Machine-learning estimates, not calculations

4H-SiC in P63mc, single Si interstitial directly beside Sc occupying one C site by estimated HSE06 (remark: shallow levels aren't counted) -> ε(+3/+2) referenced to the valence band edge 0.73 eV
orthorhombic Si2N2O, Ga_Si-In_Si complex by ML-predicted HSE06 (remark: shallow levels aren't counted) -> thermodynamic charge transition level (+1/0) from the valence band 0.17 eV
tetragonal rutile SnO2, Zn substituting for Sn beside Mg replacing a Sn atom by surrogate HSE06 (remark: shallow levels aren't counted) -> thermodynamic -1/-2 level above the valence band 1.53 eV
α-quartz SiO2, nearest-neighbor pair of phosphorus replacing an oxygen atom and phosphorus replacing an oxygen atom by surrogate HSE06 (remark: shallow levels aren't counted) -> ε(-1/-2) referenced to the valence band edge 5.74 eV